Estimates, from a fitted model

For each compound: ML-estimated band-gap energy [eV]; ML-estimated polycrystalline bulk modulus [gigapascals]; ML-estimated room-temperature thermal conductivity [W/(m K)]; ML-estimated mean atomic volume [Å³ per atom]; ML-estimated elastic modulus [GPa]
tetragonal AuLi$_{2}$Bi$_{0.85}$Sb$_{0.15}$S$_{4}$ (I$\bar{4}$2m, tetragonal) = 1.18 42.9 1.01 22 38.9
Zr$_{0.2}$Hf$_{2.8}$N$_{4}$ = 1.86 233 4.14 11.0 333
Ba2PdO4 (I-42d) = 1.33 92 1.82 16.4 101
CsLaCdSe3 = 2.74 21.8 0.73 33 31.8
K$_{4}$BaCl$_{6}$ = 7.61 19.1 1.32 31 24.4
In$_{0.24}$Ga$_{0.76}$As = 1.10 69 10.4 24 99
Sr3BAs3 = 1.37 38.4 1.72 28 52
Sm3La(SO)3 = 2.88 98 2.20 19.3 119
AgSn$_{3}$N$_{2}$Cl$_{3}$ = 2.22 32.4 1.32 22 40.8
GdAs$_{2}$ = 0.57 75 2.29 22 105
Al0.98Ga0.02AgTe2 = 2.19 44.4 1.15 30 46.4
CuIn$_{0.82}$Ga$_{0.18}$Se$_{2}$ = 1.09 58 3.39 24 61
Rb$_{5}$Ta$_{6}$AgSe$_{27}$ = 1.26 18.4 0.71 29 24.4
Ca2Sb2S3O2 = 2.20 40.9 1.54 21 52
SrMnH$_{9}$ = 2.68 32.3 2.17 9.0 58
orthorhombic Cs$_{2}$Ta$_{3.6}$P$_{0.4}$O$_{11}$ (Pnna, orthorhombic) = 3.82 126 1.70 15.2 168